Estimated by a model fitted to DFT

[ML-r²SCAN+rVV10] Pm-3n Nb3Te(110) on I41/a BaWO4(101) (remark: this method failed a lab check: work of separation): work of separation = 1.23 J m⁻²
[ML-r²SCAN+rVV10] Xe(111) on top of Bi2GeTe4(0001): work of separation = 0.18 J m⁻²
[ML-r²SCAN+rVV10] Be(0001) in contact with ZrN(110) (remark: this method has passed no lab check, and failed one on pairs that react): work of separation = 2.73 J m⁻²
[ML-r²SCAN+rVV10] P63/mmc La(0001) on P-4m2 InGaP2(112) [zincblende (110)] (remark: this method failed a lab check: work of separation): work of separation = 2.29 J m⁻²
[ML-r²SCAN+rVV10] Zr(0001) in contact with PtSi(011) (remark: this method has passed no lab check, and failed one on pairs that react): work of separation = 4.07 J m⁻²
[ML-r²SCAN+rVV10] Co2MnGe(100) on top of Ta2C(0001): work of separation = 5.43 J m⁻²
[ML-r²SCAN+rVV10] W2C(101) on top of Zr3Al3C5(0001): work of separation = 3.51 J m⁻²
[ML-r²SCAN+rVV10] Be(0001) on Ni2Si(100) (Co2Si structure) (remark: this method has passed no lab check, and failed one on pairs that react): work of separation = 3.19 J m⁻²
[ML-r²SCAN+rVV10] RbI(100) on top of LaSF(001): work of separation = 0.22 J m⁻²
[ML-r²SCAN+rVV10] Fm-3m Al(100) on Pm-3n V3Sb(111): work of separation = 3.34 J m⁻²
[ML-r²SCAN+rVV10] P4/mmm FePt(101) on P-3m1 Zr5Te6(10-11): work of separation = 1.43 J m⁻²
[ML-r²SCAN+rVV10] NbRh3(110) on top of TiSb2(101): work of separation = 3.64 J m⁻²
[ML-r²SCAN+rVV10] Li(110) on top of CuAlS2(101) (remark: this method failed a lab check: work of separation): work of separation = 1.44 J m⁻²
[ML-r²SCAN+rVV10] P4/mmm NbIr(101) on Cmcm V2B3(111): work of separation = 4.71 J m⁻²
[ML-r²SCAN+rVV10] PrPt2(110) on top of CuAu3(110): work of separation = 3.22 J m⁻²
[ML-r²SCAN+rVV10] YRh2(110) on top of GeAsSe(001) (remark: this method failed a lab check: work of separation): work of separation = 1.98 J m⁻²
[ML-r²SCAN+rVV10] AgYTe2(001) on top of ScNbO4(010): work of separation = 0.61 J m⁻²
[ML-r²SCAN+rVV10] Pmmn TaNi3(100) on R-3m Bi2Te2Se(0001) (remark: this method failed a lab check: work of separation): work of separation = 1.39 J m⁻²
[ML-r²SCAN+rVV10] MgB9N(01-15) on top of FeAs2(010): work of separation = 2.16 J m⁻²
[ML-r²SCAN+rVV10] NiAl(110) in contact with IrO2(110) (remark: this method has passed no lab check, and failed one on pairs that react): work of separation = 3.09 J m⁻²
[ML-r²SCAN+rVV10] trigonal La2O3(0001) on top of RbHoO2(10-11): work of separation = 0.72 J m⁻²
[ML-r²SCAN+rVV10] Y3Ge5(011) on top of ZnGeAs2(100) (remark: this method failed a lab check: work of separation): work of separation = 1.56 J m⁻²
[ML-r²SCAN+rVV10] YGe(111) on top of AgCuS(010) (remark: this method failed a lab check: work of separation): work of separation = 1.63 J m⁻²
[ML-r²SCAN+rVV10] I4/m Ti5Se4(100) on Im-3m Mo(110): work of separation = 2.06 J m⁻²
[ML-r²SCAN+rVV10] Ru5Si3(010) on top of bcc W(110): work of separation = 5.13 J m⁻²
[ML-r²SCAN+rVV10] Ta2AlC(0001) on top of As2Te3(100) (remark: this method failed a lab check: work of separation): work of separation = 3.01 J m⁻²
[ML-r²SCAN+rVV10] NaLuS2(10-14) on top of Bi2SiO5(100): work of separation = 1.07 J m⁻²
[ML-r²SCAN+rVV10] Hf3Te2(001) on top of Ni3S2(01-12): work of separation = 1.03 J m⁻²
[ML-r²SCAN+rVV10] Fm-3m Ir(111) on Fm-3m Na2Se(111) (remark: this method failed a lab check: work of separation): work of separation = 0.83 J m⁻²
[ML-r²SCAN+rVV10] TaTe2(20-1) on top of TbNiSb(110) (remark: this method failed a lab check: work of separation): work of separation = 1 J m⁻²
[ML-r²SCAN+rVV10] LaZn5(10-10) on top of NbGa3(112): work of separation = 2.37 J m⁻²
[ML-r²SCAN+rVV10] P-3m1 TiSe2(0001) on I4/mcm CoSn2(110): work of separation = 0.56 J m⁻²